Surrogate-model predictions

| crystal | theory | remark | work of separation [J/m²] |
|---|---|---|---|
| cubic TiRu(110) grown on C15 YRh$_{2}$(110) | ML-predicted r²SCAN+rVV10 | - | 4.2 |
| cubic LaCd(111) grown on hexagonal Na$_{3}$Sb(10$\bar{1}$0) | ML-predicted r²SCAN+rVV10 | this method failed a lab check: work of separation | 1 |
| cubic HfW$_{2}$(111) grown on tetragonal BaO$_{2}$(001) | ML-predicted r²SCAN+rVV10 | this method failed a lab check: work of separation | 5.3 |
| Zn(0001)/In$_{2}$O$_{3}$(110) (bixbyite structure) stack | ML-predicted r²SCAN+rVV10 | this method failed a lab check: a work of adhesion's change between two substrates | 1.2 |